## film of YS on Si(100)
ML-r2SCAN with HSE06 band edges results
remark: this method failed a lab check
p-type SBH: 0.62 eV

## film of Ca2In on CdZnTe2(001)
ML-r2SCAN with HSE06 band edges results
remark: this method failed a lab check
p-type SBH: 1.43 eV